# Predictions of a model fitted to DFT for real and hypothetical materials

orthorhombic titanium digermanide (010)/tetragonal barium trisulfide (101) was studied in ML-r²SCAN+rVV10 (remark: this method failed a lab check), where its work of separation equals 1.24 J/m². Within ML-r²SCAN+rVV10, Cs2CdZnP2 in Ibam (temperature: 300) is found to have a mean lattice thermal conductivity with one isotope of each element at 300 K by the Boltzmann equation in r2SCAN of 1.62 W/(m K). The (112) surface of GdFe2GeC in Cmcm was studied in an ML model of the study of adsorption in HSE06 (starting from r²SCAN+rVV10's structures), where its adsorption energy of COOH by HSE06 equals -2.05 eV. Within ML-r²SCAN+rVV10, amorphous SiAlOxNy (Si:Al = 59:41, O:N = 50:50) (remark: a learned potential made the glass) is found to have a formation energy of -2.04 eV/atom.